Approximate values from a learned model for possibly hypothetical materials

hexagonal Sc₂H₇W₄N₉ (P6₃/mmc) | ML-r²SCAN | estimated energy gap: 0.2 eV
orthorhombic TmOsB₄ (Pbam) | ML-r²SCAN | E_form: -0.7 eV/atom